Formula	Theory	Remark	n-type barrier height [eV]
La2Sn5/Si(111) interface	ML-r²SCAN with HSE06 band edges	this method failed a lab check	0.48
ZrRu2/c-BN(110) interface	ML-r²SCAN with HSE06 band edges	this method failed a lab check	2.90
MgEr on Si(111), with segregated Pt	ML-r²SCAN with HSE06 band edges	this method failed a lab check; 4f levels left out	0.32
Nb3Sb on AlN(0001)	ML-r²SCAN with HSE06 band edges	this method failed a lab check	2.44
ZrNi/CdSe(000-1) interface	ML-r²SCAN with HSE06 band edges	this method failed a lab check	0.05
Co/F-terminated diamond(111) interface	ML-r²SCAN with HSE06 band edges	this method failed a lab check	1.09
Cr3Si on Ga2AsSb(110)	ML-r²SCAN with HSE06 band edges	this method failed a lab check	0.05
Pd2B on diamond(111)	ML-r²SCAN with HSE06 band edges	this method failed a lab check	4.29
Hf5Si3/Ga2AsP(110) interface	ML-r²SCAN with HSE06 band edges	this method failed a lab check	0.91
HfZn2 on Ge(111)	ML-r²SCAN with HSE06 band edges	this method failed a lab check	0.48
LaSn3 on AlGaN2(000-1)	ML-r²SCAN with HSE06 band edges	this method failed a lab check	2.31
WIr on Ga2AsP(001)	ML-r²SCAN with HSE06 band edges	this method failed a lab check	1.04
ScRu/diamond(111) interface	ML-r²SCAN with HSE06 band edges	this method failed a lab check	4.21
Fe3Si/GaN(000-1) interface	ML-r²SCAN with HSE06 band edges	this method failed a lab check	0.50
TaIr3/SiGe(110) interface	ML-r²SCAN with HSE06 band edges	this method failed a lab check	0.72
RhSn2/ZnS(001) interface	ML-r²SCAN with HSE06 band edges	this method failed a lab check	1.60
YRh/ZnSe(110) interface	ML-r²SCAN with HSE06 band edges	this method failed a lab check	0.49
Ta2AlC on Ga2AsSb(001)	ML-r²SCAN with HSE06 band edges	this method failed a lab check	-0.04
ZrN/GaN(000-1) interface	ML-r²SCAN with HSE06 band edges	this method failed a lab check	0.43
OsB2/c-BN(001) interface	ML-r²SCAN with HSE06 band edges	this method failed a lab check	2.95
YNi/AlGaN2(10-10) interface	ML-r²SCAN with HSE06 band edges	this method failed a lab check	1.81
NbB/Ga2AsP(001) interface	ML-r²SCAN with HSE06 band edges	this method failed a lab check	1.01
ScRu/GaN(10-10) interface	ML-r²SCAN with HSE06 band edges	this method failed a lab check	0.83
YPd3/Si(110) interface, with segregated S	ML-r²SCAN with HSE06 band edges	this method failed a lab check	0.49
Y2C/SiGe(100) interface	ML-r²SCAN with HSE06 band edges	this method failed a lab check	0.32
Au5Sn on Ge(111)	ML-r²SCAN with HSE06 band edges	this method failed a lab check	0.69
TiZn3/SiGe(100) interface	ML-r²SCAN with HSE06 band edges	this method failed a lab check	0.50
TiCu2Al on F-terminated diamond(110)	ML-r²SCAN with HSE06 band edges	this method failed a lab check	0.87
YGa6/GaAs(100) interface	ML-r²SCAN with HSE06 band edges	this method failed a lab check	0.36
CoSi2 on α-Ga2O3(11-20)	ML-r²SCAN with HSE06 band edges	this method failed a lab check	0.16
VPt/InAlAs2(001) interface	ML-r²SCAN with HSE06 band edges	this method failed a lab check	0.65
ZrNi2Si2/InGaP2(110) interface	ML-r²SCAN with HSE06 band edges	this method failed a lab check	0.79